These calculated values have been blurred a little, so none is exact.

Density functional theory with approximate HSE06 hybrid DFT puts the energy difference ΔE (Ga site in the 2nd GaAs atomic plane minus main interfacial site) for the In-on-Al or In-on-Ga substitutional defect at the interface of AlAs on (001) GaAs (1.56×10¹⁴ atoms/cm²) at 0.0 eV.
Evaluating the E(+2/+1) - E_VBM for a S dopant on an O site neighboring a C dopant on an O site in low quartz (silicon dioxide) (remark: the host may rearrange around C_O–S_O(+2)) with approximate r2SCAN meta-GGA gives 1.41 eV.
The approximate r2SCAN meta-GGA number for the solute-vacancy binding energy (positive = attractive) of migration of the Pt_Au–V_Au pair in fcc gold is 0.02 eV.
The entry for migration of the Se_P–V_P pair in zinc-blende indium(III) phosphide (charge state 0) records the approximate r2SCAN meta-GGA migration barrier for 3D percolation as about 2.28 eV.
